compound  space group  functional  result
Cs2CdSF2  Pnma  ML-r2SCAN  clamped-ion permittivity ε$_∞$ computed with the r2SCAN functional 3.08
SrSb2S4  P21/c  ML-r²SCAN and r²SCAN+rVV10  electronic contribution to the dielectric constant 7.78
KV$_6$S$_8$  P-6, No. 174  ML-r2SCAN  electronic contribution to the dielectric constant 14.6
NaCaSiO$_3$(OH)  P2$_1$, No. 4  ML-r²SCANh  electronic contribution to the dielectric constant 2.60
Ge$_3$S$_2$O  Imm2, No. 44  ML-r2SCAN  clamped-ion permittivity ε$_∞$ computed with the r2SCAN functional 8.1
BiFeF$_6$  R-3, No. 148  ML-r2SCAN  clamped-ion permittivity ε$_∞$ computed with the r2SCAN functional 2.89
Na$_2$Ca$_2$S$_2$O$_{11}$  C2/c, No. 15  ML-HSE06  electronic contribution to the dielectric constant 2.33
ordered Ga$_{0.5}$Al$_{0.5}$P  P-4m2, No. 115  ML-r2SCAN  clamped-ion permittivity ε$_∞$ computed with the r2SCAN functional 8.4